zircon-type CaCrO4(110)/hexagonal Sc2O2S(0001) / ML-r²SCAN+rVV10 with HSE06 band edges / valence offset (film less substrate): -2.63 eV
cubic SnTe(100)/orthorhombic LaFeO3(100) / ML-r²SCAN+rVV10 with HSE06 band edges / valence offset (film less substrate): 2.92 eV
cubic C(111)/tetragonal CuInS2(110) / ML-r²SCAN+rVV10 with HSE06 band edges / valence offset (film less substrate): -0.34 eV
rhombohedral InSe(0001)/rhombohedral Ga2O3(10-11) / ML-r²SCAN+rVV10 with HSE06 band edges / valence offset (film less substrate): 3.08 eV
hexagonal MgTe(11-20)/orthorhombic KO(111) / ML-r²SCAN+rVV10 with HSE06 band edges / valence offset (film less substrate): -1.92 eV
cubic TlBr(110)/tetragonal AgGaS2(101) / ML-r²SCAN+rVV10 with HSE06 band edges / valence offset (film less substrate): -0.45 eV
hexagonal BeO(10-10)/6H SiC(10-10) / ML-r²SCAN+rVV10 with HSE06 band edges / valence offset (film less substrate): -3.17 eV
tetragonal Cu2ZnGeS4(001)/tetragonal AlGaAs2(112) [zincblende (110)] / ML-r²SCAN+rVV10 with HSE06 band edges / valence offset (film less substrate): 0.30 eV
cubic BaZrO3(110)/tetragonal CdZnTe2(100) [zincblende (110)], fit 2 / ML-r²SCAN+rVV10 with HSE06 band edges / valence offset (film less substrate): -2.64 eV
cubic BaSnO3(100)/cubic spinel ZnAl2S4(110), fit 2 / ML-r²SCAN+rVV10 with HSE06 band edges / valence offset (film less substrate): -0.32 eV
trigonal BaMg2P2(0001)/defect chalcopyrite ZnAl2Se4(001), fit 2 / ML-r²SCAN+rVV10 with HSE06 band edges / valence offset (film less substrate): 0.74 eV
tetragonal Ba3TiS5(001)/orthorhombic Bi2SiO5(100) / ML-r²SCAN+rVV10 with HSE06 band edges / valence offset (film less substrate): 2.36 eV
Pm-3m K3AuO(110) on I41/amd TiO2(112) / ML-r²SCAN+rVV10 with HSE06 band edges / valence offset (film less substrate): 2.92 eV
cubic CaSe(100)/rhombohedral IrF3(10-14) / ML-r²SCAN+rVV10 with HSE06 band edges / valence offset (film less substrate): 0.23 eV
α-Bi2Ti4O11(201)/cubic Si(111) / ML-r²SCAN+rVV10 with HSE06 band edges / valence offset (film less substrate): -2.55 eV
rhombohedral BaSnF6(01-12)/cubic GaAs(110), fit 2 / ML-r²SCAN+rVV10 with HSE06 band edges / valence offset (film less substrate): -6.24 eV
P63/mmc BN(0001) on Pnma MoO3(100), fit 2 / ML-r²SCAN+rVV10 with HSE06 band edges / valence offset (film less substrate): 2.33 eV
Pm-3m CsAu(110) on Pnnm RuSb2(010) / ML-r²SCAN+rVV10 with HSE06 band edges / valence offset (film less substrate): -0.12 eV
cubic NaCl(100)/orthorhombic La3TaO7(100), fit 3 / ML-r²SCAN+rVV10 with HSE06 band edges / valence offset (film less substrate): -1.37 eV
α-Li2O(111)/monoclinic TiS3(001), fit 2 / ML-r²SCAN+rVV10 with HSE06 band edges / valence offset (film less substrate): -0.10 eV
F-43m GaAs(100) on Fm-3m PrN(100) / ML-r²SCAN+rVV10 with HSE06 band edges (remark: 4f levels left out) / valence offset (film less substrate): 0.77 eV
P42/mnm SnO2(110) on Fm-3m K2S(111) / ML-r²SCAN+rVV10 with HSE06 band edges / valence offset (film less substrate): -2.81 eV
trigonal Te(10-10)/monoclinic BiVO4(010) / ML-r²SCAN+rVV10 with HSE06 band edges / valence offset (film less substrate): 2.69 eV
tetragonal SnO2(100)/orthorhombic BaMgF4(010) / ML-r²SCAN+rVV10 with HSE06 band edges / valence offset (film less substrate): 1.91 eV